# Learned estimates of DFT results for possibly hypothetical materials

[ML-r²SCAN] ErNi2Th3 in P6/mmm: Debye characteristic temperature = 175 K
[ML-r²SCAN] Y2HfRh3 in P-3m1: Debye characteristic temperature = 226 K
[ML-r²SCAN] BaCa7Zn5 in Imm2: Debye characteristic temperature = 221 K
[ML-r²SCAN] Ce4Rh7Sb6 in F-43m: Debye characteristic temperature = 269 K
[ML-r²SCAN] La2Rh4AlP in P-3m1: Debye characteristic temperature = 253 K
[ML-r²SCAN] Ba2AgBiO6 in Fm-3m: Debye characteristic temperature = 352 K
[ML-r²SCAN] Rh5GeAl4 in C222: Debye characteristic temperature = 459 K
[ML-r²SCAN] GaPd7 in Fm-3m: Debye characteristic temperature = 270 K
[ML-r²SCAN] La4NiCa in P2_1/m: Debye characteristic temperature = 155 K
[ML-r2SCAN+rVV10] Cu3VO in Pm-3m: Debye characteristic temperature = 414 K
[ML-r²SCAN] La2Pd4AuSi3 in C2/m: Debye characteristic temperature = 238 K
[ML-r2SCAN+U] CrF4 in P4_2/mmc: Debye characteristic temperature = 388 K
[ML-r²SCAN] Na3Ca2NbO12 in Fdd2: Debye characteristic temperature = 446 K
[ML-r²SCAN] Sc12Sn3BiTe3As4S in P6_3mc: Debye characteristic temperature = 342 K
[ML-r²SCAN] CsYb(BH4)4 in C2/c: Debye characteristic temperature = 191 K
[ML-r²SCAN] Ba6ScAgHgAu7 in P-31m: Debye characteristic temperature = 130 K
[ML-r²SCAN] Ba2H3F in Pmc21: Debye characteristic temperature = 249 K
[ML-r²SCAN] ErZnPO in P4/nmm: Debye characteristic temperature = 332 K
[ML-r²SCAN] ZrAl5N6 in C2/m: Debye characteristic temperature = 897 K
[ML-r²SCAN] Sr2LaInBe6 in P63/mmc: Debye characteristic temperature = 337 K
[ML-r²SCAN] Sr2Fe2Si in Fdd2: Debye characteristic temperature = 265 K
[ML-r²SCAN] La2CuIn in P4/mmm: Debye characteristic temperature = 188 K
[ML-r2SCAN+rVV10] Cu2MnSnTe2S2 in C2: Debye characteristic temperature = 236 K
[ML-r²SCAN] Y2Bi2O7 in P2_1: Debye characteristic temperature = 366 K